Estimates, from a fitted model

ML-estimated volume per atom [Å³]:
FeSc3 20
RbGe3HS7 24
C6H8Mo3N6O10S2 12.2
ZrP2H4O9 11.2
AlKC16Cl12O4F24 (space group P21) 16.6
Pr3La3RbH4S3O 21
LuLa2ClO4 17.5
Al3W2C9O9 16.1